Neural-network predictions for materials that may not exist.

| Compound | Space group | Functional | Result |
|---|---|---|---|
| BaCuCeSe3 | #63 | ML-DFT-HSE06 | electronic permittivity 5.99 |
| Ba9Sr3B4Sb4O12 | #2 | ML-DFT-r2SCAN | electronic permittivity by r2SCAN 4.96 |
| Sr3CdGa4O10 | #2 | ML-HSE06, on the structure from r2SCAN+U | electronic permittivity 3.20 |
| Mg2GeO3 | #44 | ML-DFT-HSE06 | electronic permittivity 3.64 |
| Sr5InBrN4 | R-3m | ML-DFT-HSE06 | electronic permittivity 5.03 |
| AlSiSe3 | #162 | ML-r2SCAN and r2SCAN+rVV10 | electronic permittivity 6.88 |
| Ag2TiF6 | #136 | ML-DFT-HSE06 | electronic permittivity 2.57 |
| CH5N7O3 | #15 | ML-DFT-r2SCAN | electronic permittivity 2.69 |
| Ba2LaBiO6 | #12 | ML-PBEsol+U | electronic permittivity 4.85 |
| Cd2Zn2OSe3 | #5 | ML-HSE06, on the structure from r2SCAN | electronic permittivity in HSE06 6.02 |
| LiNbS6 | #9 | ML-DFT-HSE06 | electronic permittivity 5.88 |
| BaZn2Ge2O7 | #63 | ML-DFT-r2SCAN | electronic permittivity 3.18 |
| Mg7Zn7Cd14Ga4Se29S3 | P21/c | ML-DFT-r2SCAN | electronic permittivity by r2SCAN 6.19 |
| BaMg3O4 | #59 | ML-r2SCAN and HSE06 | electronic permittivity 3.16 |
| SrNb4O11 | #182 | ML-DFT-HSE06 | electronic permittivity 5.12 |
| TiGe2N4 | #122 | ML-DFT-r2SCAN | electronic permittivity 6.46 |
| Sr3MoN4 | Pmn21 | ML-DFT-r2SCAN | electronic permittivity 4.87 |
| Li2PdPtPbF10 | P1 | ML-PBE0 | electronic permittivity 2.71 |
| ScOCl | Pmmn | ML-r2SCAN and r2SCAN+rVV10 | electronic permittivity 3.46 |
| LiCoBr2Cl | #2 | ML-r2SCAN+U and HSE06 | electronic permittivity 3.28 |
| KNi2AlO6 | P63/m | ML-DFT-HSE06 | electronic permittivity 4.48 |
| Cs6Tl4CrCo2I16 | Cm | ML-r2SCAN+U+rVV10 and HSE06 | electronic permittivity 3.98 |
| SrMgZnO4 | #1 | ML-r2SCAN and HSE06 | electronic permittivity 3.24 |
| λ-PrBO3 | - | ML-DFT-HSE06 | electronic permittivity 3.38 |
| BeCdSiGeAs4 | #82 | ML-DFT-r2SCAN | electronic permittivity by r2SCAN 11.8 |
| KIn4AlSe3S5 | #160 | ML-DFT-r2SCAN | electronic permittivity by r2SCAN 6.19 |
| LiUO2(VO4) | #2 | ML-DFT-r2SCAN | electronic permittivity 3.67 |
| TiNb3O6 | #148 | ML-DFT-HSE06 | electronic permittivity 7.90 |
| TiNbVO6 | #7 | ML-HSE06, on the structure from r2SCAN | electronic permittivity 5.83 |
| Pr5H5Br4Cl6 | #46 | ML-DFT-r2SCAN | electronic permittivity by r2SCAN 4.17 |
| K4Li2Ti3S6O3 | #2 | ML-DFT-r2SCAN | electronic permittivity by r2SCAN 3.65 |
| C11H9ClN2O4 | #2 | ML-DFT-HSE06 | electronic permittivity 3.01 |